Compound	Method	Remark	φBn [eV]
Ba2ZnN2(001) contacted by Sc2C(01-11)	ML-r2SCAN+rVV10 with HSE06 band edges	this method failed a lab check	0.2
I4/mmm SrGa4(103) on P41212 MgAs4(101)	ML-r2SCAN+rVV10 with HSE06 band edges	this method failed a lab check	0.6
SrCaSn(001) contacted by TiSi(210)	ML-r2SCAN+rVV10 with HSE06 band edges	this method failed a lab check	0.5
Fm-3m Cu(100) on P6322 SrTa4O11(11-22)	ML-r2SCAN+rVV10 with HSE06 band edges	this method failed a lab check	1.3